# Estimates from a network trained on simulations

formula & method & remark & modulus of elasticity in tension [GPa] \\
\hline
non-crystalline (GeO$_{2}$)$_{0.773}$(Ta$_{2}$O$_{5}$)$_{0.227}$ & ML-r2SCAN+rVV10 & a learned potential made the glass & 66 \\
non-crystalline Hf$_{15}$As$_{34}$Sb$_{21}$S$_{30}$ & ML-r2SCAN+rVV10 & a learned potential made the glass & 38.2 \\
non-crystalline (P$_{2}$O$_{5}$)$_{0.415}$(Al$_{2}$O$_{3}$)$_{0.211}$(ZrO$_{2}$)$_{0.374}$ & ML-r2SCAN+rVV10 & a learned potential made the glass & 73 \\
non-crystalline Ge$_{16}$Se$_{43}$S$_{41}$ & ML-r2SCAN+rVV10 & a learned potential made the glass & 11.5 \\
non-crystalline Sr$_{19}$Te$_{24}$Se$_{57}$ & ML-r2SCAN+rVV10 & a learned potential made the glass & 22.5 \\
non-crystalline (In$_{2}$O$_{3}$)$_{0.286}$(Al$_{2}$O$_{3}$)$_{0.25}$(Ga$_{2}$O$_{3}$)$_{0.25}$(ZnO)$_{0.214}$ & ML-r2SCAN+rVV10 & a learned potential made the glass & 114 \\
non-crystalline C$_{82}$H$_{18}$ (at.%, ρ = 2.310 g/cm³) & ML-r2SCAN+rVV10 & a learned potential made the glass & 293 \\
non-crystalline Hf$_{19}$Te$_{34}$Se$_{47}$ & ML-r2SCAN+rVV10 & a learned potential made the glass & 25.6 \\
non-crystalline Si$_{20}$B$_{33}$C$_{47}$ (at.%) & ML-DFT (r2SCAN) & a learned potential made the glass; the modulus is about 15% above a fully relaxed glass's & 190 \\
non-crystalline (SiO$_{2}$)$_{0.78}$(P$_{2}$O$_{5}$)$_{0.22}$ & ML-r2SCAN+rVV10 & a learned potential made the glass & 59 \\
non-crystalline (P$_{2}$O$_{5}$)$_{0.667}$(TiO$_{2}$)$_{0.2}$(SiO$_{2}$)$_{0.133}$ & ML-r2SCAN+rVV10 & a learned potential made the glass & 59 \\
non-crystalline K$_{5}$Te$_{4}$S$_{91}$ & ML-r2SCAN+rVV10 & a learned potential made the glass & 10.7 \\
non-crystalline B$_{45}$N$_{55}$ (ρ = 2.895 g/cm³) & ML-r2SCAN+rVV10 & a learned potential made the glass & 399 \\
non-crystalline Fe$_{50}$Ge$_{28}$B$_{22}$ & ML-DFT (r2SCAN) & a learned potential made the glass; the modulus is about 15% above a fully relaxed glass's & 130 \\
non-crystalline Ga$_{9}$Si$_{24}$Te$_{59}$Se$_{8}$ & ML-r2SCAN+rVV10 & a learned potential made the glass & 18.1 \\
amorphous Ca78Si22 oxide & ML-r2SCAN+rVV10 & a learned potential made the glass & 73 \\